Surrogate-model predictions

{"compound": "Cmc2_1 WP2(111) deposited on 6H SiC(10-10)", "method": "surrogate r²SCAN+rVV10", "remark": "this method failed a lab check: work of separation", "work of separation W_sep [J m⁻²]": 2.7}
{"compound": "Ce(111) on Mo2C(101) (ζ-Fe2N structure)", "method": "surrogate r²SCAN+rVV10", "remark": "this method has passed no lab check, and failed one on pairs that react", "work of separation W_sep [J m⁻²]": 3.8}
{"compound": "I4_1md NbP(101) deposited on F-43m InP(110)", "method": "surrogate r²SCAN+rVV10", "remark": "this method failed a lab check: work of separation", "work of separation W_sep [J m⁻²]": 1.9}
{"compound": "Pm-3m Pd3Sn(110) on P-4m2 InGaAs2(001) [zincblende (100)]", "method": "surrogate r²SCAN+rVV10", "remark": "this method failed a lab check: work of separation", "work of separation W_sep [J m⁻²]": 2}
{"compound": "Fd-3m LaRu2(111) deposited on Pm-3m ScPt3(100)", "method": "surrogate r²SCAN+rVV10", "work of separation W_sep [J m⁻²]": 3.4}
{"compound": "P6_3/mmc MnAs(10-10) deposited on Fm-3m Pb(111)", "method": "surrogate r²SCAN+rVV10", "work of separation W_sep [J m⁻²]": 0.9}
{"compound": "I4/m Nb5Te4(100) on Pnma Ni2Si(001)", "method": "surrogate r²SCAN+rVV10", "work of separation W_sep [J m⁻²]": 1.3}
{"compound": "Pm-3m YbHg(111) deposited on Pm-3m Sc3InN(110)", "method": "surrogate r²SCAN+rVV10", "work of separation W_sep [J m⁻²]": 1.9}
{"compound": "Pnma NaMgF3(010) deposited on Pcca BiGaO3(001)", "method": "surrogate r²SCAN+rVV10", "work of separation W_sep [J m⁻²]": 1}
{"compound": "Pm-3m Ti3AlC(111) deposited on Fm-3m Pt(111)", "method": "surrogate r²SCAN+rVV10", "work of separation W_sep [J m⁻²]": 6}
{"compound": "Pa-3 PdSb2(110) on Pnnm Pd2B(010)", "method": "surrogate r²SCAN+rVV10", "work of separation W_sep [J m⁻²]": 2.3}
{"compound": "Pnma BaCeO3(010) deposited on Fm-3m LaP(100)", "method": "surrogate r²SCAN+rVV10", "work of separation W_sep [J m⁻²]": 1.4}